Machine-learning estimates, not calculations

Task: estimate the ML-estimated r2SCAN+rVV10 result for Pm-3n Cr3Si(100) on P63/mmc MnSb(10-10).
Answer: work of separation 2.89 J/m²

Q: What does ML-estimated r2SCAN+rVV10 give for the NbRh3(110)/BAs(110) interface (remark: this method failed a lab check: work of separation)?
A: The work of separation is 3.43 J/m².

Q: What does ML-estimated r2SCAN+rVV10 give for the TaTe4(100)/Ba3P2O8(0001) interface (remark: this method failed a lab check: work of separation)?
A: The work of separation is 0.29 J/m².

Task: estimate the ML-estimated r2SCAN+rVV10 result for I4/mmm WSi2(110) on Pm-3m TbMg(110).
Answer: work of separation 2.95 J/m²

Task: estimate the ML-estimated r2SCAN+rVV10 result for the Nb4O5(100)/BiOBr(001) interface (remark: this method failed a lab check: work of separation).
Answer: work of separation 0.75 J/m²

Task: estimate the ML-estimated r2SCAN+rVV10 result for the Cu(110)/NbAs(101) interface.
Answer: work of separation 2.67 J/m²

Q: What does ML-estimated r2SCAN+rVV10 give for the NbRh3(100)/TiSi2(001) (Cmcm) interface?
A: The work of separation is 4.54 J/m².

Q: What does ML-estimated r2SCAN+rVV10 give for the Ti8C5(01-12)/Pm(0001) interface?
A: The work of separation is 2.55 J/m².

Q: What does ML-estimated r2SCAN+rVV10 give for C2/m CuAl(10-1) on P63/mmc MnTe(10-10) (remark: this method failed a lab check: work of separation)?
A: The work of separation is 1.05 J/m².

Q: What does ML-estimated r2SCAN+rVV10 give for the Gd3GaO6(110)/Ag3PSe4(110) interface?
A: The work of separation is 0.67 J/m².

Q: What does ML-estimated r2SCAN+rVV10 give for Pb(111) on Ti-terminated Ti2GaC(0001) (remark: this method has passed no lab check, and failed one on pairs that react)?
A: The work of separation is 2.79 J/m².

Q: What does ML-estimated r2SCAN+rVV10 give for Pm-3m TbHg(111) on P63/mmc Ti2GaC(0001)?
A: The work of separation is 3.1 J/m².